Estimated by a model fitted to DFT

According to surrogate r2SCAN+rVV10, CoSi(110)/Hf(10-11) has a work of separation of 4.14 J/m².